# Predictions of a model fitted to DFT for possibly hypothetical materials

Formula  Space group  System  Method  Remark  Result
Cr3Li2S8Ta  R-3m, no. 166  -  ML-HSE06  -  estimated VBM–CBM gap 1.37 eV
amorphous Al0.62Ta0.29Ti0.09Ox  -  -  ML-r2SCAN with HSE06's shift  a learned potential made the glass; this method failed a lab check  estimated E_Tauc 4.51 eV
Gd5Si4  Pnma, no. 62  -  ML-r²SCAN  -  Drude plasma energy ħΩ_p 1.55 eV
cubic K2Se(110)/cubic InP(100) heterojunction  -  -  ML-r2SCAN+rVV10 with HSE06 band edges  -  band offset VBM(film) − VBM(substrate) -0.86 eV
amorphous HfO2/BiNb interface, interfacial oxygen 4.5 nm⁻²  -  -  ML-r²SCAN  a learned potential made the glass  rigid work of separation 1.99 J/m2
amorphous Al2O3/largely disordered LaTi interface, interfacial oxygen 4.5 nm⁻²  -  -  ML-r²SCAN  a learned potential made the glass; this method failed a lab check  effective work function of the metal on the dielectric 3.05 eV
Ca3Al2P4  C2/c  Mg on Al's site, in the growth that favours it most  ML-r2SCAN with HSE06 band edges  further charges may be stable  formation energy (E_F = E_g/2) 0.24 eV
Cl27I7SbTlZn14  P321, no. 150  -  ML-HSE06  -  estimated VBM–CBM gap 3.84 eV
tungsten diselenide  P6_3/mmc, no. 194  W_Se + Se_W antisite pair, charge: 0  ML-r2SCAN+rVV10  -  total energy change on exchanging the positions of two nearby atoms 9.48 eV
CaF12Hg4Mg  Fddd, no. 70  (111) surface  ML-r²SCAN  -  ionization potential (IP) 7.99 eV
PS6Sc6Tl  C2/m, no. 12  -  ML-r²SCAN  -  bulk modulus B 73 GPa
Al4CuO7  C2/c, no. 15  (001) surface, from the bulk band edges  ML-r²SCAN  -  ionization potential (IP) 7.16 eV
amorphous HfO2/crystalline TaAlN2 interface  -  -  ML-r²SCAN  a learned potential made the glass  rigid work of separation 2.59 J/m2
P-3m1 MgBe2N2(10-11) on Fm-3m Cu(100), fit 3  -  -  ML-r2SCAN+rVV10  this method failed a lab check  interface separation energy 1.25 J/m2
Ge6Sc  P2/m, no. 10  -  ML-r2SCAN+rVV10, quasi-harmonic to first order  -  average linear CTE at 300 K (r2SCAN) 9.2 ppm/K
niobium oxyphosphate  Pna2_1, no. 33  -  ML-r²SCAN  -  E_form -2.69 eV atom⁻¹
Ca8OSTe6  P2_1, no. 4  -  ML-r2SCAN+rVV10  without LO-TO splitting  highest-frequency Γ mode without LO–TO splitting 391 cm⁻¹
Pu16WS7O16  P-1  (0001) surface  ML-r²SCAN  -  ionization potential (IP) 3.02 eV
Cu4KPS4  P2_1, no. 4  P-on-Cu antisite (P_Cu)  ML-HSE06  further charges may be stable  (0/-) thermodynamic transition level above the valence band edge 1.53 eV
La2W3O12  Pbcn  La and W on each other's sites, charge: 0  ML-r²SCAN  -  total energy change on exchanging the positions of two nearby atoms 5.64 eV
AgNbO3/KTaO3 on SrSn0.5Ti0.5O3(001)  -  -  an ML model of a dielectric-dependent hybrid + spin-orbit coupling  this method failed a lab check  band offset VBM(first layer) − VBM(second layer) 0.86 eV
La6MoS12  R-3  (11-20) surface, from the bulk band edges  ML-r²SCAN  -  ionization potential (IP) 4.38 eV
H2Lu2O6Sc2Se  R-3m, no. 166  -  ML-r²SCAN  -  high-frequency dielectric constant ε_∞ (r2SCAN) 4.83
Mo3Ga on AlN(0001)  -  -  ML-r²SCAN  -  interfacial energy σ 2.66 J/m2
Ta2Ni contact to AlGaN2(0001)  -  -  ML-r2SCAN with HSE06 band edges  this method failed a lab check  n-SBH 1.08 eV
amorphous Ge–Si–Te–Se (21 at.% Ge, 28 at.% Si, 4 at.% Te and 47 at.% Se)  -  -  ML-r2SCAN with HSE06's shift  a learned potential made the glass; this method failed a lab check  estimated E_Tauc 1.37 eV
Co2Ni15Sc2  P4/n, no. 85  -  ML-r²SCAN  -  estimated VBM–CBM gap 0.00 eV
HfTiP  P-62m  -  ML-r²SCAN  -  bulk resistivity at room temperature 66 micro-ohm cm
triclinic In4Sn3O12(001)/GaSe(0001) (P-6m2) heterojunction  -  -  ML-r2SCAN+rVV10 with HSE06 band edges  -  band offset VBM(film) − VBM(substrate) -2.34 eV
O7Sb2Si2  P2_1/m, no. 11  O self-interstitial (O_i)  ML-DD-RSH-CAM  further charges may be stable  (+/0) thermodynamic transition level above the valence band edge 1.55 eV
C2CsO2  C2/m, no. 12  Cl replacing O (Cl_O)  ML-r2SCAN with HSE06 band edges  further charges may be stable  (+/0) thermodynamic transition level above the valence band edge 1.80 eV
CdIn4P4Se  R3m  Sn on In's site  ML-HSE06  further charges may be stable  (+/0) thermodynamic transition level above the valence band edge 1.26 eV